Estimates, from a fitted model

# ML-estimated band gap energy [eV]; ML-estimated high-frequency dielectric constant; ML-estimated linear thermal expansion coefficient [10⁻⁶/K]; ML-estimated average atomic volume [Å³]; ML-estimated total thermal conductivity [W/(m K)]
SnPbO2 is 1.2 7.1 17.2 18.6 3.03
Al0.99Cd0.01P0.99Te0.01 is 2.5 7.4 3.4 21 31.0
Co2(OH)3I is 3.1 3.5 16.5 12.6 2.88
NaLa4SbW2O14 is 3.5 4.4 10.3 13.9 1.35
AgZnAsS3 is 2.1 6.8 12.5 21 0.65
ZnGaIn0.4Al0.6Te4 is 1.7 8 9.5 31 1.94
Ti0.95V0.05IrSb is 1.7 15 7.8 18.9 8.9
K0.85Na0.15SbAs2S6 is 2.1 6.5 22.3 25 0.81
SrCd0.06Ca0.94C2S6 is 3.4 4.5 19.3 21 1.14
monoclinic Ba2As1.39Sb0.61S5 (P21) is 1.9 5.8 17.1 27 0.68
Zn7Al2Se6F8 (C2/m) is 2.9 4.2 14.3 17.2 1.54
PPb0.95Ba0.05Se3 is 1.9 9 16.8 26 0.73
Dy2Mg3Si3Sb2As6 is 1.0 11 7.6 24 2.38
Sr3CuSnO6 is 2.1 4.0 11.4 14.0 1.89
Ba2GeSe2S2 is 2.7 5.2 15.2 29 0.94
NaGdSiSe4 is 2.7 5.8 15.8 26 0.99